compound & symmetry & theory & estimated band-gap energy [eV] \\
\hline
SrCa$_{4}$HgSe$_{5}$S & No. 140 & ML-G0W0 with spin-orbit coupling & 2.14 \\
Na$_{5}$GaAg$_{4}$S$_{6}$ & No. 12 & an ML model of an optimally tuned hybrid with spin-orbit coupling & 2.86 \\
Ca$_{9}$Ge$_{3}$N$_{2}$ & No. 164 & ML-HSE06 & 0.00 \\
SrNb$_{2}$Ga$_{2}$O$_{9}$ & No. 139 & ML-G0W0 with spin-orbit coupling & 3.82 \\